Approximate values from a learned model for materials that may not exist

Task: estimate the ML-r²SCAN result for ZrV6Zn2Sn2 (Cm).
Answer: intraband plasma frequency 1.6 eV

Q: What does ML-HSE06 give for NaYNiH6 (F-43m)?
A: The estimated band gap Eg is 0.8 eV.

Task: estimate the ML-r2SCAN+rVV10 result for Rh(111) on top of Ti5Si3(10−10) (remark: this method failed a lab check).
Answer: interfacial cleavage energy 5.4 J/m^2

Task: estimate the ML-r²SCAN result for amorphous SiO2/HfO2 with a mixed-oxide dipole layer (50% Eu, 50% Sn) (remark: a learned potential made the glass; this method failed a lab check; the HfO2 is largely crystalline).
Answer: ΔVt -0.24 V

Task: estimate the ML-r2SCAN+rVV10 with HSE06 band edges result for the rhombohedral Fe2O3(0001)/wurtzite-kesterite Ag2ZnSiS4(010) heterointerface.
Answer: valence band discontinuity ΔEv (positive if higher in Fe2O3) -0.5 eV

Task: estimate the ML-r²SCAN result for Mn2GaCr3S8 (R-3m) (for T = 300 K).
Answer: κ_lat without phonon-isotope scattering 12 W/(m K)

Q: What does ML-r²SCAN give for the Li11TiAs5 (110) surface (Cmc21)?
A: The r²SCAN adsorption energy of OH is -1.0 eV.

Q: What does ML-r2SCAN with hybrid band edges give for amorphous Mg0.7Ti0.3O1.3 on monolayer WS2 (remark: a learned potential made the glass; this method failed a lab check)?
A: The CBO (Mg0.7Ti0.3O1.3 relative to WS2) is 2.3 eV.